Please note that all values here are machine-learned estimates of the indicated method's results, not actual calculations or measurements. Some random noise has been added.

The surrogate r2SCAN result for the interface segregation energy (referenced to the dopant inside the semiconductor, negative if the best interface site attracts it) of a single Bi atom replacing Si at the Si(001) face beneath a layer of CaPb3 (remark: an idealized interface) is about -1.5 eV.
Surrogate r2SCAN puts the segregation energy (negative when the best interface site is more stable than a site inside the semiconductor) for Zn on a host lattice site at the junction of amorphous Al0.6Nd0.4O1.5 and Si(001) (remark: an idealized interface; a learned potential made the glass) at -0.10 eV.
The surrogate r2SCAN prediction for the interfacial dopant segregation energy of As at a site normally held by Si at the interface that Si(001) forms with TiRu (remark: an idealized interface) is -0.67 eV.
Using surrogate r2SCAN, we find that the best-site segregation energy (interface minus semiconductor interior) for an interstitial Fe atom at the junction of Sb and Si(111) (remark: an idealized interface) is -0.8 eV.
The surrogate r2SCAN number for the dopant segregation energy (best interface site relative to the semiconductor interior, negative if the interface is preferred) of Te at a site normally held by Si at the buried interface of CaPb3-covered Si(001) (remark: an idealized interface) is -2.41 eV.
Here the dopant segregation energy (best interface site relative to the semiconductor interior, negative if the interface is preferred) for As occupying one Si site at the boundary between SiGe(001) and a film of Mo2C (remark: an idealized interface) is given by surrogate r2SCAN as about -0.9 eV.
Entry for the Nb interstitial at the buried interface of Ni2Ge-covered Si(110) (remark: an idealized interface): surrogate r2SCAN segregation energy per atom (most stable interface position minus a position inside the semiconductor) = -2.4 eV.
For substitutional S located at the Si(001)/ZrVSi boundary (remark: an idealized interface), surrogate r2SCAN gives the segregation energy (minimum dopant energy over interface sites minus its energy within the semiconductor) as -3.18 eV.
Surrogate r2SCAN puts the interfacial segregation energy (energy at the preferred interface site, taking the semiconductor interior as zero) for a single Ag interstitial at the junction of amorphous Hf0.5Zr0.5O1.45N0.36 and Si(001) (remark: an idealized interface; a learned potential made the glass) at about -1.70 eV.
Next is one Mg atom in place of a host Si atom where Sb meets Si(110) (remark: an idealized interface), where surrogate r2SCAN puts the interface segregation energy (lowest-energy interface site minus semiconductor bulk site) at -1.6 eV.
The surrogate r2SCAN functional places the segregation energy (best interface site versus semiconductor bulk, negative values favour pile-up) for interstitial H at the interface of Sn on Si(111) (remark: an idealized interface) at -1.45 eV.
What does surrogate r2SCAN give for the dopant segregation energy (best interface site relative to the semiconductor interior, negative if the interface is preferred) of Si occupying one Ge site where Nb5Si3 meets Ge(001) (remark: an idealized interface)? about -0.19 eV.
